Rough figures, taken from calculations and perturbed at random

crystal & symmetry & case & functional & remark & result \\
\hline
bixbyite In$_2$O$_3$ & - & nitrogen-germanium pair (N$_{\mathrm{O}}$–Ge$_{\mathrm{In}}$) & approximate HSE06 hybrid DFT & - & binding energy E$_b$ for neutral pair from neutral constituents (energy released on pairing) 1.28 eV \\
cubic Y$_2$O$_3$ & Ia-3 & germanium-fluorine pair (Ge$_{\mathrm{Y}}$–F$_{\mathrm{O}}$) & approximate HSE06 hybrid DFT & - & binding energy E$_b$ for (F$_{\mathrm{O}}$-Ge$_{\mathrm{Y}}$)$^{-1}$ from F$_{\mathrm{O}}^{0}$ + Ge$_{\mathrm{Y}}^{-1}$ (energy released on pairing) 1.54 eV \\
c-Si & - & fluorine-antimony pair (F$_{\mathrm{i}}$–Sb$_{\mathrm{Si}}$) & approximate HSE06 hybrid DFT & - & binding energy E$_b$ for Fermi level at the valence band maximum (energy released on pairing) -0.8 eV \\
Si2N2O & Cmc21 & B on Si's site next to P on Si's site & approximate HSE06 hybrid DFT & - & binding energy E$_b$ for neutral pair from neutral constituents (energy released on pairing) 5.09 eV \\
monoclinic ordered Hf$_{0.5}$Zr$_{0.5}$O$_2$ & Pc & silicon-fluorine pair (Si$_{\mathrm{Hf}}$–F$_{\mathrm{O}}$), atomically ordered alloy & approximate HSE06 hybrid DFT & some electrons of F_O–Si_Hf(-3) may be the host's own; some electrons of Si_Hf(-2) may be the host's own & binding energy E$_b$ for (F$_{\mathrm{O}}$-Si$_{\mathrm{Hf}}$)$^{-3}$ from F$_{\mathrm{O}}^{-1}$ + Si$_{\mathrm{Hf}}^{-2}$ (energy released on pairing) 0.09 eV \\
3C-GaP & - & vacancy-sulfur pair (V$_{\mathrm{Ga}}$–S$_{\mathrm{P}}$) & approximate HSE06 hybrid DFT & v_Ga can rearrange into a lower defect & binding energy E$_b$ for neutral pair from neutral constituents (energy released on pairing) 3.04 eV \\
wurtzite GaN & - & beryllium-boron pair (Be$_{\mathrm{Ga}}$–B$_{\mathrm{Ga}}$) & approximate HSE06 hybrid DFT & - & binding energy E$_b$ for neutral pair from neutral constituents (energy released on pairing) 0.63 eV \\
4H-SiC & - & fluorine-boron pair (F$_{\mathrm{i}}$–B$_{\mathrm{Si}}$) & approximate HSE06 hybrid DFT & B_Si–F_i can rearrange into a lower defect & binding energy E$_b$ for (B$_{\mathrm{Si}}$-F$_{\mathrm{i}}$)$^{-2}$ from B$_{\mathrm{Si}}^{-1}$ + F$_{\mathrm{i}}^{-1}$ (energy released on pairing) -0.61 eV \\
monoclinic ZrO$_2$ & P2$_1$/c & niobium-magnesium pair (Nb$_{\mathrm{Zr}}$–Mg$_{\mathrm{Zr}}$) & approximate HSE06 hybrid DFT & - & binding energy E$_b$ for Fermi level at the conduction band minimum (energy released on pairing) -0.3 eV \\
HfSiO4 & I41/amd & B on Si's site next to a vacancy of O & approximate HSE06 hybrid DFT & B_Si–v_O(-5) has rearranged away from the named sites; some electrons of B_Si–v_O(-5) may be the host's own; B_Si–v_O(-5) may not be converged; some electrons of v_O(-3) may be the host's own & binding energy E$_b$ for (B$_{\mathrm{Si}}$-V$_{\mathrm{O}}$)$^{-5}$ from B$_{\mathrm{Si}}^{-1}$ + V$_{\mathrm{O}}^{-3}$ + e⁻ (energy released on pairing) -1.07 eV \\
α-SnO & - & vacancy-nitrogen pair (V$_{\mathrm{O}}$–N$_{\mathrm{O}}$) & approximate HSE06 hybrid DFT & - & binding energy E$_b$ for neutral pair from neutral constituents (energy released on pairing) 0.83 eV \\
B1 MgO & - & scandium-sodium pair (Sc$_{\mathrm{Mg}}$–Na$_{\mathrm{Mg}}$) & approximate HSE06 hybrid DFT & - & binding energy E$_b$ for Fermi level in the middle of the gap (energy released on pairing) 0.45 eV \\
hexagonal BN & - & vacancy-magnesium pair (V$_{\mathrm{B}}$–Mg$_{\mathrm{B}}$) & approximate HSE06 hybrid DFT & Mg_B–v_B(-3) may not be converged; Mg_B–v_B can rearrange into a lower defect; v_B can rearrange into a lower defect & binding energy E$_b$ for (Mg$_{\mathrm{B}}$-V$_{\mathrm{B}}$)$^{-3}$ from Mg$_{\mathrm{B}}^{-1}$ + V$_{\mathrm{B}}^{-2}$ (energy released on pairing) 0.35 eV \\
monoclinic Ga$_2$O$_3$ & - & oxygen-aluminum pair (O$_{\mathrm{i}}$–Al$_{\mathrm{Ga}}$) & approximate HSE06 hybrid DFT & the host may rearrange around Al_Ga–O_i(+2) & binding energy E$_b$ for (Al$_{\mathrm{Ga}}$-O$_{\mathrm{i}}$)$^{+2}$ from Al$_{\mathrm{Ga}}^{0}$ + O$_{\mathrm{i}}^{+1}$ + h⁺ (energy released on pairing) 0.23 eV \\
β-Si$_3$N$_4$ & P6$_3$/m & silicon-phosphorus pair (Si$_{\mathrm{N}}$–P$_{\mathrm{Si}}$) & approximate HSE06 hybrid DFT & P_Si–Si_N(0) can rearrange into a lower defect; P_Si–Si_N can rearrange into a lower defect & binding energy E$_b$ for (P$_{\mathrm{Si}}$-Si$_{\mathrm{N}}$)$^{0}$ from P$_{\mathrm{Si}}^{+1}$ + Si$_{\mathrm{N}}^{-1}$ (energy released on pairing) 2.71 eV \\
hexagonal La$_2$O$_3$ & - & zirconium-strontium pair (Zr$_{\mathrm{La}}$–Sr$_{\mathrm{La}}$) & approximate HSE06 hybrid DFT & the host may rearrange around Sr_La–Zr_La(+1) & binding energy E$_b$ for (Sr$_{\mathrm{La}}$-Zr$_{\mathrm{La}}$)$^{+1}$ from Sr$_{\mathrm{La}}^{0}$ + Zr$_{\mathrm{La}}^{+1}$ (energy released on pairing) 0.65 eV \\
monoclinic HfO2 & P21/c & Lu on Hf's site next to Nb on Hf's site & approximate HSE06 hybrid DFT & - & binding energy E$_b$ for (Lu$_{\mathrm{Hf}}$-Nb$_{\mathrm{Hf}}$)$^{+1}$ from Lu$_{\mathrm{Hf}}^{0}$ + Nb$_{\mathrm{Hf}}^{+1}$ (energy released on pairing) -0.12 eV \\
alpha-quartz SiO$_2$ & P3$_2$21 & boron-boron pair (B$_{\mathrm{Si}}$–B$_{\mathrm{Si}}$) & approximate HSE06 hybrid DFT & the host may rearrange around B_Si–B_Si(0) & binding energy E$_b$ for Fermi level at the valence band maximum (energy released on pairing) 0.94 eV \\
rhombohedral perovskite LaAlO$_3$ & - & vacancy-strontium pair (V$_{\mathrm{O}}$–Sr$_{\mathrm{La}}$) & approximate HSE06 hybrid DFT & - & binding energy E$_b$ for Fermi level at the conduction band minimum (energy released on pairing) -0.17 eV \\
2H-AlN & - & zinc-sulfur pair (Zn$_{\mathrm{Al}}$–S$_{\mathrm{N}}$) & approximate HSE06 hybrid DFT & - & binding energy E$_b$ for neutral pair from neutral constituents (energy released on pairing) 5.31 eV \\
zinc-blende InP & - & vacancy-zinc pair (V$_{\mathrm{In}}$–Zn$_{\mathrm{In}}$) & approximate HSE06 hybrid DFT & Zn_In–v_In(0) can rearrange into a lower defect; the host may rearrange around Zn_In–v_In(0); Zn_In–v_In can rearrange into a lower defect; v_In(0) can rearrange into a lower defect; the host may rearrange around v_In(0); v_In can rearrange into a lower defect & binding energy E$_b$ for neutral pair from neutral constituents (energy released on pairing) 1.89 eV \\
cubic BAs & F-43m & beryllium-beryllium pair (Be$_{\mathrm{B}}$–Be$_{\mathrm{B}}$) & approximate HSE06 hybrid DFT & - & binding energy E$_b$ for (Be$_{\mathrm{B}}$-Be$_{\mathrm{B}}$)$^{0}$ from Be$_{\mathrm{B}}^{-1}$ + Be$_{\mathrm{B}}^{-1}$ + 2 h⁺ (energy released on pairing) 0.24 eV \\
alpha-Al2O3 & R-3c & Mg on Al's site next to Mg on Al's site & approximate HSE06 hybrid DFT & - & binding energy E$_b$ for (Mg$_{\mathrm{Al}}$-Mg$_{\mathrm{Al}}$)$^{0}$ from Mg$_{\mathrm{Al}}^{0}$ + Mg$_{\mathrm{Al}}^{0}$ (energy released on pairing) 0.4 eV \\
monoclinic InGaZnO$_4$ & P2/m & fluorine-lithium pair (F$_{\mathrm{i}}$–Li$_{\mathrm{Zn}}$), atomically ordered alloy & approximate HSE06 hybrid DFT & Li_Zn–F_i can rearrange into a lower defect; F_i can rearrange into a lower defect & binding energy E$_b$ for (Li$_{\mathrm{Zn}}$-F$_{\mathrm{i}}$)$^{-1}$ from Li$_{\mathrm{Zn}}^{-1}$ + F$_{\mathrm{i}}^{0}$ (energy released on pairing) 0.44 eV \\
wurtzite ZnO & P6$_3$mc & magnesium-lithium pair (Mg$_{\mathrm{Zn}}$–Li$_{\mathrm{Zn}}$) & approximate HSE06 hybrid DFT & Li_Zn probably holds its hole too weakly here & binding energy E$_b$ for (Li$_{\mathrm{Zn}}$-Mg$_{\mathrm{Zn}}$)$^{-1}$ from Li$_{\mathrm{Zn}}^{-1}$ + Mg$_{\mathrm{Zn}}^{0}$ (energy released on pairing) -0.19 eV \\
C & Fd-3m & Ge on C's site next to Ge on C's site & approximate HSE06 hybrid DFT & - & binding energy E$_b$ for Fermi level at the conduction band minimum (energy released on pairing) -2.61 eV \\